Estimated by a model fitted to DFT

compound & space group & case & theory & remark & result \\
\hline
m-hafnium oxide & - & substitutional lanthanum on the hafnium site next to interstitial nitrogen & estimated HSE06 hybrid DFT & shallow levels aren't counted & transition level above valence band (+1/0) 2.13 eV \\
alpha-alumina & R$\bar{3}$c, no. 167 & substitutional silver on the aluminum site next to substitutional sulfur on the oxygen site & ML-predicted HSE06 hybrid DFT & shallow levels aren't counted & transition level above valence band (+2/0) 1.84 eV \\